# Predictions of a model fitted to DFT for materials that may not exist (not first-principles results)

crystal, symmetry, case, method, remark, result
Y3Lu5O12, Ia-3d, "interstitial Lu, in the growth that favours it most", ML-r²SCAN with HSE06 band edges, further charges may be stable, formation energy with the Fermi level at midgap -0.71 eV
Mg₃CaO₄ (magnesium calcium oxide), P-43m, "Al substitutional on Mg, in the growth that favours it most", ML-r²SCAN with HSE06 band edges, further charges may be stable, formation energy with the Fermi level at midgap -1.52 eV
SrNdAlGeO₆, C2/c, H interstitial, "an ML model of the study of a defect (r²SCAN, against HSE06's band edges)", further charges may be stable, ΔH_f of the defect at E_F = E_VBM + E_g/2 in its most favorable growth limit 1.52 eV
Zn2SnSiAs4, I-4, "Zn vacancy, in the growth that favours it most", ML-r²SCAN+rVV10 with HSE06 band edges, further charges may be stable, formation energy with the Fermi level at midgap 1.13 eV
BaScBSe₄, P2₁/m, "Se-on-B antisite defect, in the growth that favours it most", ML-r²SCAN with HSE06 band edges, further charges may be stable, formation energy with the Fermi level at midgap 1.54 eV
Al₂SiO₅, P-1, "Cl substitutional on O, in the growth that favours it most", ML-r²SCAN with HSE06 band edges, further charges may be stable, formation energy with the Fermi level at midgap 2.83 eV
LaAs2, P21/c, "Si on As's site, in the growth that favours it most", ML-r²SCAN+rVV10 with HSE06 band edges, further charges may be stable, formation energy with the Fermi level at midgap 1.36 eV
CdSiN2, Pna21, Sb on Si's site, "an ML model of the study of a defect (r²SCAN, against HSE06's band edges)", further charges may be stable, ΔH_f of the defect at E_F = E_VBM + E_g/2 in its most favorable growth limit 2.31 eV
RbBa2PaS5, Immm, interstitial H, "an ML model of the study of a defect (r²SCAN, against HSE06's band edges)", further charges may be stable, ΔH_f of the defect at E_F = E_VBM + E_g/2 in its most favorable growth limit 0.92 eV
La₂Cu₆PbS₈ (lanthanum copper lead sulfide), P-1, "Tc substitutional on Cu, in the growth that favours it most", ML-r²SCAN+rVV10 with HSE06 band edges, further charges may be stable, formation energy with the Fermi level at midgap 2.39 eV
CaZrV₂O₈ (calcium zirconium vanadium oxide), I-4m2, "Cr substitutional on Zr, in the growth that favours it most", ML-r²SCAN with HSE06 band edges, further charges may be stable, formation energy with the Fermi level at midgap 2.81 eV
CsGaTi₂O₆ (cesium gallium titanium oxide), Immm, "Ga-on-Ti antisite defect, in the growth that favours it most", ML-r²SCAN with HSE06 band edges, further charges may be stable, formation energy with the Fermi level at midgap 0.61 eV